Estimates for ideal, clean interfaces

Within ML-predicted r2SCAN+rVV10, Al(001) on Na2O(110) (antifluorite structure) (remark: this method failed a lab check: a work of adhesion's change between two substrates) is found to have an interfacial cleavage energy of 1.5 J m⁻².